According to ML-r²SCAN, YRh5 on AlN(000-1) has an interfacial energy of 1.00 J/m^2. At the ML-r²SCAN level, the interface between Ag3Sb and CdSe(0001) shows an interfacial energy of 0.35 J/m^2. According to ML-r²SCAN, the interface between Ta2Co and AlAs(110) has an interfacial energy of 1.12 J/m^2. At the ML-r²SCAN level, the interface between Ta2Co and Si(100) shows an interfacial energy of 0.26 J/m^2. According to ML-r²SCAN, the interface between TaMoN and InAlAs2(110) has an interfacial energy of 0.48 J/m^2. At the ML-r²SCAN level, the interface between Ta2Si and AlGaN2(10-10) shows an interfacial energy of 1.83 J/m^2. According to ML-r²SCAN, the interface between Yb3Ge5 and AlGaN2(0001) has an interfacial energy of 1.36 J/m^2. According to ML-r²SCAN, the interface between Mo2B and Si(100), with C segregated at the interface has an interfacial energy of 1.37 J/m^2.